Q: What does an ML model of a learned potential give for amorphous Ta44Al28Si28 oxide?
A: The ρ_mass is 4.6 g/cm^3.

Task: estimate the ML model of a learned potential result for a-AlSiScTiOx (Al:Si:Sc:Ti = 42:34:14:10).
Answer: ρ_mass 2.8 g/cm^3

Task: estimate the ML model of a learned potential result for a-Ge–Si–Te–Se (25 at.% Ge, 7 at.% Si, 53 at.% Te and 15 at.% Se).
Answer: ρ_mass 4.8 g/cm^3

Task: estimate the ML model of a learned potential result for amorphous Se63Al37 oxynitride with 29% N.
Answer: ρ_mass 3.7 g/cm^3

Q: What does an ML model of a learned potential give for amorphous Ge21Sb3S54Se22?
A: The ρ_mass is 2.9 g/cm^3.

Q: What does an ML model of a learned potential give for a-Si-Sc-O-N (cation ratio Si:Sc = 85:15, N/(N+O) = 0.22)?
A: The ρ_mass is 2.6 g/cm^3.

Q: What does an ML model of a learned potential give for a-Si-Mg-Ti-O-N (cation ratio Si:Mg:Ti = 80:16:4, N/(N+O) = 0.28)?
A: The ρ_mass is 2.6 g/cm^3.

Task: estimate the ML model of a learned potential result for a-Ti-Sr-La-O-N (cation ratio Ti:Sr:La = 56:35:9, N/(N+O) = 0.1).
Answer: ρ_mass 4.5 g/cm^3

Q: What does an ML model of a learned potential give for amorphous Al50Ti29Si21 oxide?
A: The ρ_mass is 3.1 g/cm^3.

Task: estimate the ML model of a learned potential result for amorphous As90Al10 oxide.
Answer: ρ_mass 3.4 g/cm^3

Q: What does an ML model of a learned potential give for a-Si-Al-O-N (cation ratio Si:Al = 63:37, N/(N+O) = 0.2)?
A: The ρ_mass is 2.6 g/cm^3.

Task: estimate the ML model of a learned potential result for amorphous Ga49Se51.
Answer: ρ_mass 4.4 g/cm^3

Q: What does an ML model of a learned potential give for a-MgLaOx (Mg:La = 69:31)?
A: The ρ_mass is 4.4 g/cm^3.

Task: estimate the ML model of a learned potential result for a-Si–Sb–Se (8 at.% Si, 29 at.% Sb and 63 at.% Se).
Answer: ρ_mass 4.7 g/cm^3

Task: estimate the ML model of a learned potential result for a-Ge–As–Sb–Te (31 at.% Ge, 29 at.% As, 6 at.% Sb and 34 at.% Te).
Answer: ρ_mass 5.3 g/cm^3

Task: estimate the ML model of a learned potential result for a-SiTaScOx (Si:Ta:Sc = 62:23:15).
Answer: ρ_mass 3.6 g/cm^3

Task: estimate the ML model of a learned potential result for a-Ga–Ge–Si–Se–S (6 at.% Ga, 27 at.% Ge, 7 at.% Si, 5 at.% Se and 55 at.% S).
Answer: ρ_mass 3.0 g/cm^3

Q: What does an ML model of a learned potential give for amorphous As35Sb5Te49S11?
A: The ρ_mass is 5.2 g/cm^3.

Task: estimate the ML model of a learned potential result for a-Si-Sc-O-N (cation ratio Si:Sc = 53:47, N/(N+O) = 0.39).
Answer: ρ_mass 3.3 g/cm^3

Task: estimate the ML model of a learned potential result for a-SiYTaOx (Si:Y:Ta = 58:29:13).
Answer: ρ_mass 3.8 g/cm^3

Q: What does an ML model of a learned potential give for a-As–Sb–Se (39 at.% As, 15 at.% Sb and 46 at.% Se)?
A: The ρ_mass is 4.6 g/cm^3.

Task: estimate the ML model of a learned potential result for a-AlMgLaOx (Al:Mg:La = 37:35:28).
Answer: ρ_mass 4.2 g/cm^3

Q: What does an ML model of a learned potential give for amorphous Si91La9 oxynitride with 29% N?
A: The ρ_mass is 2.9 g/cm^3.

Task: estimate the ML model of a learned potential result for a-Ge–Si–Sb–Te–S (15 at.% Ge, 8 at.% Si, 23 at.% Sb, 38 at.% Te and 16 at.% S).
Answer: ρ_mass 4.9 g/cm^3